Machine-learning estimates, not calculations

{"formula": "Fm-3m NbC(100) on P4/mmm TiAl(101)", "xc": "ML-predicted r²SCAN+rVV10", "work of separation per unit area [J/m²]": 2.77}
{"formula": "P63/mmc Hf(0001) on R3m InSe(0001)", "xc": "ML-predicted r²SCAN+rVV10", "remark": "this method failed a lab check: work of separation", "work of separation per unit area [J/m²]": 1.79}
{"formula": "cubic ScB12(111)/layered LiNbO2(0001)", "xc": "ML-predicted r²SCAN+rVV10", "remark": "this method failed a lab check: work of separation", "work of separation per unit area [J/m²]": 1.54}
{"formula": "orthorhombic Nb5B6(010)/cubic CdF2(111)", "xc": "ML-predicted r²SCAN+rVV10", "remark": "this method failed a lab check: work of separation", "work of separation per unit area [J/m²]": 2.17}
{"formula": "I-43d Y2C3(100) on Fm-3m La(100)", "xc": "ML-predicted r²SCAN+rVV10", "work of separation per unit area [J/m²]": 2.45}
{"formula": "Pbam Ru5Si3(110) on I4/mmm Y2BiO2(001)", "xc": "ML-predicted r²SCAN+rVV10", "work of separation per unit area [J/m²]": 3.21}
{"formula": "hexagonal Co(10-10)/tetragonal BaMoO4(112)", "xc": "ML-predicted r²SCAN+rVV10", "remark": "this method failed a lab check: work of separation", "work of separation per unit area [J/m²]": 0.9}
{"formula": "trigonal BaZnO2(01-12)/cubic SrS(100)", "xc": "ML-predicted r²SCAN+rVV10", "work of separation per unit area [J/m²]": 1.03}
{"formula": "hexagonal NiSb(10-10)/hexagonal FeSn(20-21)", "xc": "ML-predicted r²SCAN+rVV10", "work of separation per unit area [J/m²]": 1.59}
{"formula": "B2 TbZn(100)/cubic HfN(100)", "xc": "ML-predicted r²SCAN+rVV10", "work of separation per unit area [J/m²]": 2.47}
{"formula": "orthorhombic Rh2S3(001)/trigonal TiS2(0001)", "xc": "ML-predicted r²SCAN+rVV10", "work of separation per unit area [J/m²]": 0.4}
{"formula": "cubic CdF2(111)/tetragonal Na2HgO2(001)", "xc": "ML-predicted r²SCAN+rVV10", "work of separation per unit area [J/m²]": 0.51}